Values estimated by a neural network for materials that may not exist:

KCrGeS₄ (space group Imma) by ML-HSE06 => refractive index n 2.39
Ca2La2O2S3 (space group C2/m) by ML-HSE06 => refractive index n 2.14
BaAlNbO₅ (space group C2/c) by ML-HSE06, on the structure from r2SCAN+U, of the electrons alone, at long wavelengths => refractive index n 1.96
BaGa₂O₄ (space group P6₃22) by ML-HSE06 => refractive index n 1.75
SrSi7N10 (space group Pc) by ML-r2SCAN, of the electrons alone, at long wavelengths => refractive index n 2.00
CuV₄O₁₁ (space group P-1) by ML-r2SCAN and HSE06 => refractive index n 2.18
Al₃Ge₃Sb₂AsSe₃ (space group P1) by ML-HSE06 => refractive index n 3.09
KScGeS4 (space group P21) by ML-HSE06 => refractive index n 2.13
BaGa₂As₂O₇ (space group R32) by ML-r2SCAN => refractive index n 1.74
Ba₂MnO₃ (space group C2/c) by ML-HSE06, on the structure from r2SCAN+U, of the electrons alone, at long wavelengths => refractive index n 2.01
LaMnAsO₆ (space group P312) by ML-r2SCAN => refractive index n 2.18
Na3Li3Zn2HgTe6 (space group P3m1) by ML-r2SCAN, of the electrons alone, at long wavelengths => refractive index n 2.58